Estimated by a model fitted to DFT

According to ML-estimated r2SCAN+rVV10, Li(110) on a WO2(111) (tugarinovite structure) substrate (remark: this method has passed no lab check, and failed one on pairs that react) has a work of separation of 1.9 J/m².
At the ML-estimated r2SCAN+rVV10 level, a B2 HoRh(110)/rhombohedral Ni3C(11-23) junction shows a work of separation of 3.7 J/m².
According to ML-estimated r2SCAN+rVV10, Cmcm TaB(010) on Cmcm YGe(010) has a work of separation of 3.46 J/m².
According to ML-estimated r2SCAN+rVV10, a CsCl-type NdHg(110)/fcc Pd(110) junction has a work of separation of 4.01 J/m².
According to ML-estimated r2SCAN+rVV10, an AuCu3-type TmIn3(110)/tetragonal NaMgAs(001) junction (remark: this method failed a lab check: work of separation) has a work of separation of 0.78 J/m².
At the ML-estimated r2SCAN+rVV10 level, a hexagonal Zr(0001)/WC-type ZrTe(10-10) junction shows a work of separation of 2.31 J/m².
According to ML-estimated r2SCAN+rVV10, Pm-3m YZn(110) on Fddd Ag2SO4(011) (remark: this method failed a lab check: work of separation) has a work of separation of 2.61 J/m².
At the ML-estimated r2SCAN+rVV10 level, a tetragonal BaTiO3(110)/orthorhombic LaCrO3(001) junction shows a work of separation of 3.29 J/m².
At the ML-estimated r2SCAN+rVV10 level, Pm-3m LuPd(100) on Pnma TiSi(001) shows a work of separation of 2.78 J/m².
According to ML-estimated r2SCAN+rVV10, a cubic Nb3Pt(110)/cubic Li2Se(110) junction (remark: this method failed a lab check: work of separation) has a work of separation of 1.51 J/m².
At the ML-estimated r2SCAN+rVV10 level, Tl(0001) on a CaWO4(112) (scheelite structure) substrate (remark: this method failed a lab check: a work of adhesion's change between two substrates) shows a work of separation of 0.44 J/m².
At the ML-estimated r2SCAN+rVV10 level, a columbite CaNb2O6(100)/cubic Ge(110) junction shows a work of separation of 0.52 J/m².